Estimates from a network trained on simulations for real and hypothetical materials.

SiTiO4 deposited on Si / ML-r²SCAN with hybrid band edges (remark: a learned potential made the glass; this method failed a lab check) / ΔEc (barrier for electrons): 0.88 eV
Ba2In2O5 deposited on GaN / ML-r²SCAN with hybrid band edges (remark: a learned potential made the glass; this method failed a lab check) / ΔEc (barrier for electrons): -0.13 eV
NbAlO4 deposited on GaN / ML-r²SCAN with hybrid band edges (remark: a learned potential made the glass; this method failed a lab check) / ΔEc (barrier for electrons): 1.35 eV
amorphous GeSiO4 on monolayer MoS2 / ML-r²SCAN with hybrid band edges (remark: a learned potential made the glass; this method failed a lab check) / ΔEc (barrier for electrons): 1.87 eV
amorphous Si0.9Pr0.1O1.95 on monolayer WSe2 / ML-r²SCAN with hybrid band edges (remark: a learned potential made the glass; this method failed a lab check; 4f levels left out) / ΔEc (barrier for electrons): 2.10 eV
Ti3N4 deposited on 4H-SiC / ML-r²SCAN with hybrid band edges (remark: a learned potential made the glass; this method failed a lab check) / ΔEc (barrier for electrons): -0.77 eV
amorphous Sm0.8Ti0.2O1.6 on Si / ML-r²SCAN with hybrid band edges (remark: a learned potential made the glass; this method failed a lab check; 4f levels left out) / ΔEc (barrier for electrons): 1.56 eV
Ge0.9Rh0.1O1.95 deposited on InAs / ML-r²SCAN with hybrid band edges (remark: a learned potential made the glass; this method failed a lab check) / ΔEc (barrier for electrons): 2.27 eV